Surrogate-model predictions

Calculations on an extra F atom between lattice sites as a nearest neighbour of one Re atom in place of a host Hf atom in HfO2 (Pca21) with ML-HSE06 (remark: shallow levels aren't counted) yield a +1/0 level, VBM-referenced of 2.89 eV.
With ML-predicted HSE06, we obtain for Sb occupying one Zr site directly beside W occupying one Zr site in monoclinic ZrO2 a binding energy for Sb_Zr(+1) + W_Zr(+1) → Sb_Zr–W_Zr(+2) of -0.02 eV.
With ML-estimated HSE06, we obtain for the Sb_C-V_C complex in 4H-SiC a binding energy associated with Sb_C(+1) + v_C(+2) → Sb_C–v_C(+3) of 0.6 eV.
Calculations on the nearest-neighbour pair of the N interstitial and the Cu_i defect in α-Al2O3 (R-3c) with ML-estimated HSE06 yield a defect-pair binding energy for Cu_i(+2) + N_i(0) → Cu_i–N_i(+2) of 0.79 eV.
With surrogate HSE06, we obtain for the nearest-neighbour pair of a single C atom replacing N and one Zn atom in place of a host Al atom in wurtzite AlN a binding energy of the complex formed via C_N(-1) + Zn_Al(-1) → C_N–Zn_Al(-2) of -0.71 eV.
Calculations on a complex of germanium at a silicon site and yttrium replacing a silicon atom in α-quartz SiO2 with ML-predicted HSE06 (remark: shallow levels aren't counted) yield a +2/+1 level relative to the VBM of 0.15 eV.
With surrogate HSE06, we obtain for Sn replacing a Ga atom beside a Cu_Ga substitution in β-Ga2O3 a binding energy for E_F pinned at mid-gap of 0.49 eV.
Calculations on a complex of a Br atom occupying a N site and C replacing a N atom in wurtzite GaN with ML-estimated HSE06 yield a binding energy (positive if they attract) (between neutral defects) of 2.87 eV.